Estimates, from a fitted model

For each compound: ML-estimated second-order elastic constant C12 [GPa]; ML-estimated total thermal conductivity [W/m·K]; ML-estimated temperature of fusion [kelvin]; ML-estimated formation enthalpy [eV/atom]
Ti0.26V0.74: 112 16 1800 -0.03
LuOF: 107 5.7 2400 -4.18
La2Gd3V3O15: 60 2.8 1900 -3.30
ScGa0.8Al0.2O3: 137 5.4 2000 -3.21
cubic LiBrO3 (P2_13, No. 198): 19.2 1.4 570 -0.73
Mn2.97Ni0.03In: 52 5.2 1300 -0.04
ScP2: 49.4 11 1600 -1.05
VFe3F11: 26.2 2.4 1000 -2.67